Predictions of a model fitted to DFT (not calculations):

Crystal; Space group; Theory; Remark; Result
AlAs(110)/Al(100) interface; -; ML-r2SCAN+rVV10; this method failed a lab check; work of separation 1.1 J/m²
As1 Cu1 O6 Sb1; R-3m, no. 166; ML-HSE06; -; predicted band gap 3.2 eV
rubidium azide; I4/mcm, no. 140; ML-r2SCANh; -; electronic permittivity 2.4
interface between crystalline W3Co and a-HfO2; -; ML-r2SCAN; "a learned potential made the glass; this method failed a lab check"; effective work function 4.1 eV
O-terminated diamond(111) with a FeB4 overlayer; -; ML-r2SCAN with HSE06 band edges; this method failed a lab check; electron barrier 3.0 eV
amorphous Ga50Se32Fe18; -; ML-r2SCAN with HSE06's shift; "a learned potential made the glass; this method failed a lab check"; predicted Tauc gap 1.4 eV
Mo1 Pd1; Pm-3m, no. 221; ML-r2SCAN; -; bulk modulus 243 GPa
Cl7 Cs3 F7 Mo2 Tl3; P4/mbm, no. 127; ML-r2SCAN+rVV10; -; mean electron effective mass 11 m_e